These calculated values have been blurred a little, so none is exact

Q: What does approximate HSE06 give for C on O's site next to C on O's site in HfZrO4 (space group Pc) (an ordered alloy) (remark: the host may rearrange around C_O–C_O(+8); C_O–C_O(+8) may not be converged; the host may rearrange around C_O(+4); a level of C_O–C_O may be missing)?
A: The binding energy (positive if they attract) (C_O(+4) + C_O(+4) → C_O–C_O(+8)) is -1.25 eV.

Task: estimate the approximate HSE06 result for a vacant Ti site next to a H interstitial in rutile TiO2 (space group P42/mnm) (remark: sensitive to the host's soft mode; the host may rearrange around v_Ti–H_i(+1); the host may rearrange around v_Ti(0)).
Answer: binding energy associated with v_Ti(0) + H_i(+1) → v_Ti–H_i(+1) 0.9 eV

Task: estimate the approximate HSE06 result for a complex of Ti substituting for Al and substitutional Si on the Al site at nearest-neighbour separation in α-Al2O3.
Answer: binding energy (positive if they attract) (Si_Al(+1) + Ti_Al(-1) → Si_Al–Ti_Al(0)) 0.88 eV

Task: estimate the approximate HSE06 result for the Ge_Ga-N_O pair in β-Ga2O3 (space group C2/m) (remark: Ge_Ga–N_O(+5) is lower with its parts further apart; Ge_Ga–N_O(+5) may not be converged).
Answer: binding energy (positive if they attract) (Ge_Ga(+1) + N_O(+4) → Ge_Ga–N_O(+5)) -1.43 eV

Q: What does approximate HSE06 give for the Ge_Si substitutional defect next to an interstitial O atom in α-quartz SiO2?
A: The binding energy (positive if they attract) (Ge_Si(0) + O_i(-2) → Ge_Si–O_i(-2)) is 0.26 eV.

Q: What does approximate HSE06 give for a complex of Zr substituting for La and an O vacancy in hexagonal La2O3 (space group P-3m1) (remark: a level of v_O(-1) may be missing)?
A: The reaction energy gain for Zr_La(-1) + v_O(-1) → Zr_La–v_O(-2) is 0.76 eV.

Task: estimate the approximate HSE06 result for the first-neighbour pair formed by substitutional B on the Ga site and substitutional As on the N site in wurtzite GaN (space group P63mc).
Answer: neutral binding energy 1.17 eV

Task: estimate the approximate HSE06 result for a complex of Sn on the Si site and a H interstitial in silicon.
Answer: binding energy when E_F lies at the valence band's top 0.02 eV

Task: estimate the approximate HSE06 result for a complex of Si substituting for As and a Zn atom occupying a Ga site in zinc-blende GaAs.
Answer: neutral-state association energy 0.59 eV

Task: estimate the approximate HSE06 result for the first-neighbour pair formed by Hf occupying one Si site and C at a site normally held by N in β-Si3N4 (remark: some electrons of C_N–Hf_Si(-2) may be the host's own).
Answer: binding energy (positive if they attract) (C_N(-1) + Hf_Si(-1) → C_N–Hf_Si(-2)) -0.92 eV

Task: estimate the approximate HSE06 result for a W atom occupying an In site next to an extra, interstitial O atom in bixbyite In2O3.
Answer: binding energy with the Fermi level at mid-gap 0.74 eV

Task: estimate the approximate HSE06 result for C occupying one O site with an extra F atom between lattice sites as its nearest neighbour in monoclinic HfO2 (remark: C_O–F_i(+4) can rearrange into a lower defect; C_O–F_i can rearrange into a lower defect; F_i can rearrange into a lower defect).
Answer: binding energy of the pair in charge state +4 2.44 eV